Neural-network predictions (not first-principles results):

We ran an ML model of a dielectric-dependent hybrid with spin–orbit coupling on PbZr0.5Hf0.5O3/Ba0.5Sr0.5ZrO3 on BaSnO3(001) (remark: this method failed a lab check) and found that its E_c(second layer) - E_c(first layer) is 0.95 eV. When a film of cubic perovskite KTaO3(110) on β-SiB3(100), coincidence cell 2 is calculated with ML-r2SCAN+rVV10 with HSE06 band edges, the E_v(film) - E_v(substrate) is -2.65 eV. We ran ML-r²SCAN on the (114) face of Ca1 Rh4 Sn3 Sr2 (#115) and found that its surface energy per unit area is 0.96 J/m2. We ran ML-r2SCAN+rVV10 on Ce6CuTe2 (P-62m) and found that its formation energy from the elements is -0.71 eV per atom. When the (112) face of Lu1 Np1 O4 (#141) is calculated with ML-r²SCAN, the VBM depth below vacuum is 5.54 eV. We ran ML-r²SCAN on amorphous Co-Ta-Mo-Si (12 at.% Ta, 8 at.% Mo and 4 at.% Si, balance Co) (remark: a learned potential made the glass) and found that its formation energy per atom is 0.08 eV per atom. When amorphous aluminum lanthanum hafnium oxide (La/(Al+La+Hf) = 0.36, Hf/(Al+La+Hf) = 0.22) is calculated with ML-r²SCAN (remark: a learned potential made the glass), the DC dielectric constant is 17.1. When amorphous Hf52Nb45Zr3 oxide is calculated with ML-r²SCAN (remark: a learned potential made the glass), the DC dielectric constant is 20.3. When Ga6 Ir1 Rh1 Zn4 (#123) is calculated with ML-r²SCAN, the estimated electronic band gap is 0.00 eV. We ran ML-r²SCAN on the (0001) surface of GaScMoO6 (P-31c) (from the bulk band edges) and found that its VBM depth below vacuum is 8.45 eV. When rhenium in nickel at 550 K is calculated with ML-r²SCAN, the intergranular segregation free energy is -0.15 eV. We ran ML-r²SCAN on NiPdSn4 (Cmcm) and found that its formation energy from the elements is -0.19 eV per atom. When Ca3MgCdO5 (P213) is calculated with ML-r²SCAN, the CBM effective mass is 0.44 m_0. When interstitial H in BeAlAsTe (P63mc) (in the growth that favours it most) is calculated with ML-r2SCAN with HSE06 band edges (remark: further charges may be stable), the energy of defect formation with the Fermi level at the gap centre is 1.61 eV. When amorphous As79Sr21 oxide is calculated with an ML model of a learned potential, the mass density is 3.84 g/cc. When Ca2Yb2ZnCdFe2O12 (P4/mmm) is calculated with ML-r2SCAN+U, the ω_p is 1.64 eV. When a nitrogen-for-oxygen substitution in ordered Hf0.5Ti0.5O2 (#88) is calculated with ML-r2SCAN with HSE06 band edges (remark: further charges may be stable), the charge-state transition level (+/0) referenced to the VBM is 1.82 eV. When amorphous Sb67Al33 oxide is calculated with an ML model of a learned potential, the mass density is 4.13 g/cc. When the (11-20) surface of AcHgIn (P63mc) is calculated with ML-r²SCAN, the work function φ is 3.55 eV. We ran ML-HSE on Ag2 Br6 Fr1 Rh1 (#148) and found that its estimated electronic band gap is 2.63 eV. We ran ML-GGA-PBEsol on V3Ti3GeSi (Ia-3) and found that its elastic shear modulus is 74 GPa. When Ni13 Ru28 Si7 V21 Zn3 (#229) is calculated with ML-r²SCAN, the formation energy from the elements is -0.41 eV per atom. When the (101) face of Al4 Cd1 Mn1 Se8 (#81) is calculated with ML-r2SCAN+rVV10, the surface energy per unit area is 0.70 J/m2. We ran ML-r2SCAN+rVV10 with HSE06 band edges on a film of layered LiNbO2(0001) on rhombohedral Al2O3(0001) and found that its E_v(film) - E_v(substrate) is 3.67 eV.